Estimated by a model fitted to DFT

Sr(111) deposited on rock salt-structured TaC(001) | surrogate r2SCAN+rVV10 (remark: this method has passed no lab check, and failed one on pairs that react) | work of separation: 1.45 J/m2
Nb3Se4(10-10)/Ti3AlC(110) interface | surrogate r2SCAN+rVV10 | work of separation: 2.65 J/m2
P63/mmc La(0001) on Pnma MoO3(100) | surrogate r2SCAN+rVV10 (remark: this method failed a lab check: work of separation) | work of separation: 5.14 J/m2
P63/mcm Hf5Si3(10-10) on Pnma Ru2Si(001) | surrogate r2SCAN+rVV10 | work of separation: 4.71 J/m2
CoSn2(110)/RhSi(110) interface | surrogate r2SCAN+rVV10 | work of separation: 2.51 J/m2
Cu2O(111)/GeF2(101) interface | surrogate r2SCAN+rVV10 | work of separation: 0.77 J/m2
PtAl(110)/Cr3C2(100) interface | surrogate r2SCAN+rVV10 | work of separation: 3.5 J/m2
Pmmn Cu3Al(100) on Fm-3m K2S(111) | surrogate r2SCAN+rVV10 (remark: this method failed a lab check: work of separation) | work of separation: 0.4 J/m2
ThTe(110)/NaTmS2(0001) interface | surrogate r2SCAN+rVV10 (remark: this method failed a lab check: work of separation) | work of separation: 1 J/m2
HoNiSb(110)/MoO3(100) interface | surrogate r2SCAN+rVV10 | work of separation: 1.67 J/m2
Imm2 Cu2SnTe3(010) on I4/mmm Rb2HgO2(101) | surrogate r2SCAN+rVV10 (remark: this method failed a lab check: work of separation) | work of separation: 0.34 J/m2
Cu3Al(100)/Os(10-11) interface | surrogate r2SCAN+rVV10 | work of separation: 4.55 J/m2